Estimates, from a fitted model

Each compound, then its ML-estimated atomic volume [Å³]
Co₀.₉₇Ni₀.₀₃: 11.10
Ca₃MnTe₄: 31.3
Cs₂NaOsOCl₅: 27.6
Ce₄Br₃Cl₂: 29.9
FeAs₂H₈O₄N₄: 9.89
SbAs₃Se₄Br₆: 29.8
H6PdSi6N2Cl2Se: 17.07
LaPrIn₄: 27.5
La4O3NBr3: 21.5
Nd₄OY₂: 28.9
CsIF₂: 26.2
POs: 13.68
Ba₂P₃Pd₃: 21.5
TlCa1.7Ba0.3O2: 18.82
In₂B(VO₄)₃: 13.40
Nb₃NiSe₆: 19.41
ErSbW₂O₉: 13.49
BaCdBN: 19.72
TlV₃S₈: 20.2
Ag₂V₂ZnO₇: 12.90
ErAgPb: 24.1
CaInI₄: 41.7
Rb2Ti3GeO9 (P63/m): 13.67
CuMoH8As2N2O4: 10.51